* Fm-3m Rh(111) on Fm-3m PbSe(100): ML-r2SCAN+rVV10 with HSE06 band edges (remark: this method failed a lab check) electron barrier height -0.16 eV
* silver thioaluminate (AgAlS2) [I-42d, No. 122], P on the S site: an ML model of the study of a defect (r2SCAN+rVV10, against HSE06's band edges) (remark: further charges may be stable) E_form (mid-gap Fermi level, growth conditions favoring the defect) 1.16 eV
* Cu4Ni6Mo2W3O25 [Cmc21]: ML-r2SCAN electronic part of the relative permittivity at the r²SCAN level 4.87
* ditantalum pentoxide (Ta2O5) [C2/c, No. 15]: ML-r2SCAN+rVV10 predicted band gap 3.68 eV
* LaTe(100) on a GaAsO4(01-12) substrate: ML-r2SCAN+rVV10 with HSE06 band edges (remark: this method failed a lab check) electron barrier height 0.61 eV
* Si16Ta7W [P3121, No. 152], (10-10) face: ML-PBEsol work function 4.17 eV
* LaRh5SbP2 [P4/mmm]: ML-r2SCAN B0 158 GPa
* Sc2Ge2O7 [C2/m]: ML-r2SCAN (remark: without LO-TO splitting) highest-frequency Γ mode without LO–TO splitting 977 cm-1
* distrontium silicide (Sr2Si) [Pnma, No. 62], neutral missing Si atom, Si-rich: ML-r2SCAN formation energy E_f 2.33 eV
* C19H16N2 [P-1]: ML-r2SCAN+rVV10 effective mass of holes 7.7 m0
* As2C2Mg [P-1, No. 2], (100) face: ML-r2SCAN+rVV10 IP 4.66 eV
* Mo3NaSe3 [P63/m, No. 176]: ML-r2SCAN+rVV10 mean linear CTE at 300 K 18.0 10⁻⁶/K